Crystal, Symmetry, Case, Theory, Remark, Result
ordered Cd0.5Zn0.5Te, P3m1, "point defect In_Cd, defect formation energy minimized over growth conditions", ML-r2SCAN+rVV10 with HSE06 band edges, further charges may be stable, formation energy with the Fermi level at midgap 0.14 eV
InNb2Cs4AtI10, Fmm2, -, ML-r2SCAN+rVV10, -, electron effective mass m* 1.67 mₑ
CuPoF4, C2/c, -, ML-r2SCAN+rVV10, -, effective hole mass 7.2 mₑ
P63/mmc Hf(0001) on Pa-3 SrN2O6(110), -, -, ML-r2SCAN+rVV10, this method failed a lab check, work of separation (WoS) 5.78 J/m2